# ML estimates for possibly hypothetical materials (not calculations)

According to ML-r2SCAN, tetragonal Si₃Mo₄ (I4/mmm) has a size of the spin polarisation at Fermi level of 2 %.